Output of a DFT surrogate for real and hypothetical materials.

According to ML-r2SCAN+U, Ag₃NiCa₃O₈ (space group C2/m, monoclinic) has an intraband plasma frequency of 1.58 eV.
According to ML-r2SCAN, La₂ZrZn (space group P4mm, tetragonal) has an intraband plasma frequency of 3.24 eV.
At the ML-r2SCAN level, Tm₃Pt₄Ge₄ (space group Immm, orthorhombic) shows an intraband plasma frequency of 3.27 eV.
At the ML-r2SCAN level, CaNiGe₄ (space group Cmcm, orthorhombic) shows an intraband plasma frequency of 5.01 eV.